Neural-network predictions for materials that may not exist (not first-principles results):

ML-r2SCAN+rVV10 run on RbH₂SCl (space group Pmma) finished: hole mass (along c) = 3.9 m_e
ML-r2SCAN+rVV10 run on K(110) on a berlinite-type AlPO₄(10−12) substrate finished: spacing = 1.76 Å